These calculated values have been blurred a little, so none is exact

{"compound": "zinc-blende InP", "system": "complex of cadmium substituting for indium and magnesium at an indium site", "method": "approximate HSE06", "remark": "the host may rearrange around Cd_In–Mg_In(0)", "transition level above valence band (0/-1) [eV]": -0.27}
{"compound": "α-Al2O3", "system": "C substituting for O in the first coordination shell of Zr occupying one Al site", "method": "approximate HSE06", "position of the 0/-1 level above the VBM [eV]": 4.5}
{"compound": "monoclinic ZrO2", "space_group": "P21/c", "system": "first-neighbour pair formed by Sr substituting for Zr and the N_O substitutional defect", "method": "approximate HSE06", "remark": "N_O–Sr_Zr(+5) may not be converged", "ε(+5/+3) above the valence band maximum [eV]": 0.66}
{"compound": "zinc-blende BAs", "system": "vacant arsenic site", "method": "approximate HSE06", "remark": "v_As(0) can rearrange into a lower defect; v_As(-1) can rearrange into a lower defect", "position of the 0/-1 level above the VBM [eV]": 1.21}
{"compound": "bixbyite In2O3", "system": "W on In's site next to a vacancy of In", "method": "approximate HSE06", "remark": "the host may rearrange around W_In–v_In(+3)", "+3/0 level, VBM-referenced [eV]": 1.06}
{"compound": "polar orthorhombic HfO2", "system": "C on O's site next to F on O's site", "method": "approximate HSE06", "transition level above valence band (+1/-1) [eV]": 2.89}
{"compound": "4H-SiC", "system": "gallium replacing a silicon atom beside gallium in place of one silicon atom", "method": "approximate HSE06", "thermodynamic charge transition level (-1/-2) from the valence band [eV]": 1.23}
{"compound": "HfZrO4", "space_group": "Pc", "system": "Mg at a site normally held by Hf directly beside the H_i defect, an ordered alloy", "method": "approximate HSE06", "remark": "the host may rearrange around Mg_Hf–H_i(+2); a lower state of Mg_Hf–H_i(+2) may be missing; the host may rearrange around Mg_Hf–H_i(+1)", "position of the +2/+1 level above the VBM [eV]": 0.59}
{"compound": "zinc-blende GaAs", "system": "As_Ga-As_Ga complex", "method": "approximate HSE06", "remark": "the host may rearrange around As_Ga–As_Ga(0)", "+2/0 level relative to the VBM [eV]": 0.86}
{"compound": "rhombohedral LaAlO3", "system": "Hf occupying one Al site directly beside the V_La defect", "method": "approximate HSE06", "remark": "the host may rearrange around Hf_Al–v_La(+2); a lower state of Hf_Al–v_La(+2) may be missing; the host may rearrange around Hf_Al–v_La(0)", "energy of the +2/0 transition above the valence band top [eV]": 0.45}
{"compound": "cubic CaF2", "system": "H interstitial in the first coordination shell of O on the F sublattice", "method": "approximate HSE06", "transition level above valence band (0/-2) [eV]": 7.71}
{"compound": "wurtzite GaN", "space_group": "P63mc", "system": "complex of As at a N site and interstitial N", "method": "approximate HSE06", "remark": "As_N–N_i(-1) is lower with its parts further apart", "0/-1 ionization level above the VBM [eV]": 2.43}